Fr2Rb4YPuHfSe8 (C222) by ML-r2SCAN+rVV10 -> CBM effective mass 12.2 mₑ
KHS2O7 (P2_1/c) by ML-r2SCAN -> CBM effective mass 0.62 mₑ
Nb7TaSn8O28 (Cm) by ML-HSE06 with spin-orbit coupling where it matters, over all directions -> CBM effective mass 2.04 mₑ
AgLaSrS3 (P2_1/m) by ML-r2SCAN+rVV10 -> CBM effective mass 0.60 mₑ
Cs6SiPb3F16 (Pnma) by ML-r2SCAN -> CBM effective mass 1.50 mₑ
NiCu2F9 (P321) by ML-r2SCAN -> CBM effective mass 4.6 mₑ
Fe3Ba3Si2C4O18 (Fdd2) by ML-r2SCAN -> CBM effective mass 13.9 mₑ
NaNpO4 (C2/m) by ML-r2SCAN+U -> CBM effective mass 7.3 mₑ
GaZnAgSe3 (Cc) by ML-r2SCAN -> CBM effective mass 0.112 mₑ
ZnK4As2 (R-3m) by ML-r2SCAN+rVV10 -> CBM effective mass 0.28 mₑ
FeZnTeO6 (Cc) by ML-r2SCAN -> CBM effective mass 3.7 mₑ
ScLiI4 (P2/m) by ML-r2SCAN+rVV10 -> CBM effective mass 1.48 mₑ